Estimates for ideal, clean interfaces

Within estimated r2SCAN+rVV10, cubic Cu$_3$Au (110) on a tetragonal Rb$_2$CaH$_4$ (001) substrate (remark: this method failed a lab check: work of separation) is found to have a W$_{sep}$ of 0.9 J/m2.
Fm-3m Pd(110) on Pm-3m CuAu3(100) was studied in estimated r2SCAN+rVV10, where its W$_{sep}$ equals 3.4 J/m2.
the Sn (100)–YVO$_4$ (110) interface was studied in estimated r2SCAN+rVV10 (remark: this method failed a lab check: a work of adhesion's change between two substrates), where its W$_{sep}$ equals 0.4 J/m2.
tetragonal Hf$_2$Ge (112) on an ilmenite-type CaSnO$_3$ (0001) substrate was studied in estimated r2SCAN+rVV10 (remark: this method failed a lab check: work of separation), where its W$_{sep}$ equals 1.3 J/m2.
the Cu (111)–V-terminated SrVO$_3$ (001) interface was studied in estimated r2SCAN+rVV10 (remark: this method has passed no lab check, and failed one on pairs that react), where its W$_{sep}$ equals 1.3 J/m2.
tetragonal TiAl (001) on a trigonal Ag$_2$F (01-11) substrate was studied in estimated r2SCAN+rVV10, where its W$_{sep}$ equals 3.7 J/m2.
fcc Pd (110) on a trigonal La$_2$O$_2$Se (0001) substrate was studied in estimated r2SCAN+rVV10 (remark: this method failed a lab check: work of separation), where its W$_{sep}$ equals 1.5 J/m2.
Within estimated r2SCAN+rVV10, L12 VIr$_3$ (111) on a rutile IrO$_2$ (101) substrate is found to have a W$_{sep}$ of 3.7 J/m2.
cubic HoTl (110) on a C15 PrMg$_2$ (111) substrate was studied in estimated r2SCAN+rVV10, where its W$_{sep}$ equals 1.9 J/m2.
cubic RuAl (100) on a wurtz-stannite Cu$_2$ZnSiS$_4$ (010) substrate was studied in estimated r2SCAN+rVV10 (remark: this method failed a lab check: work of separation), where its W$_{sep}$ equals 2.4 J/m2.
the Os (0001)–B-terminated TaB$_2$ (0001) interface was studied in estimated r2SCAN+rVV10 (remark: this method has passed no lab check, and failed one on pairs that react), where its W$_{sep}$ equals 4.3 J/m2.
Within estimated r2SCAN+rVV10, trigonal Sb$_2$Te (0001) on a hexagonal NdGa$_2$ (0001) substrate is found to have a W$_{sep}$ of 2 J/m2.